# Properties predicted by machine learning (not simulated directly)

Task: estimate the ML-r²SCAN+rVV10 result for amorphous Hf50Ta32Fe12Zr6 oxide (remark: a learned potential made the glass).
Answer: formation energy -3.34 eV/atom

Q: What does ML-r2SCAN give for tetragonal Ca6Ni2Au (P4bm, no. 100)?
A: The ω_p is 2.50 eV.